Source of all values: a machine-learned model estimating the named method's output, not calculations or measurements. Some random noise has been added.

As for a defect pair of a tungsten interstitial defect and a chlorine interstitial defect in C (No. 227), the association energy (isolated defects minus complex) for neutral defects with ML-HSE06 comes out at about 5.62 eV.
If you need the E_b (neutral defects, positive means attraction) for a substitutional arsenic impurity at the oxygen site paired with a vanadium interstitial in α-quartz GeO2 (P3_121, trigonal), ML-HSE06 gives 3.4 eV.
At the ML-HSE06 level, the binding energy E$_b$ for neutral defects (positive means attraction) for W on Ce's site next to interstitial Na in ceria (CeO2) (Fm-3m) is 0.91 eV.
If ML-HSE06 is used for a complex of an oxygen dopant on a sulfur site and a vanadium dopant on a tungsten site in 2H-WS2 (P63/mmc), the resulting complex binding energy (> 0 is attractive) for neutral defects is 0.2 eV.
[ML-HSE06] The binding energy (positive if they attract) (between neutral defects) for interstitial Ni next to interstitial Sc in zinc-blende GaAs (F-43m) is 1.0 eV.
For the V_O–O_i pair in anatase (titanium dioxide), ML-HSE06 gives the association energy (positive means attraction) for neutral pair from neutral constituents as 5.6 eV.
For the E_bind (energy cost of separating the pair) for neutral pair from neutral constituents for the sulfur–niobium complex (S_{C}–Nb_{i}) in cubic diamond (carbon), the ML-HSE06 value is about 1.8 eV.
